Estimates for ideal, clean interfaces

NiMnSb (100) on top of Mg<sub>2</sub>NF (001)
functional: surrogate r2SCAN+rVV10
remark: this method failed a lab check: work of separation
separation work: 2.09 J/m^2

P63/mcm Zr5Ge3(10-10) on P6/mmm LaZn5(10-10)
functional: surrogate r2SCAN+rVV10
separation work: 3.06 J/m^2

Ta<sub>2</sub>GaC (0001) on top of MgB<sub>2</sub> (10-10)
functional: surrogate r2SCAN+rVV10
separation work: 5.68 J/m^2

Pm-3m ScPt(110) on Pnma CaZrO3(001)
functional: surrogate r2SCAN+rVV10
remark: this method failed a lab check: work of separation
separation work: 1.96 J/m^2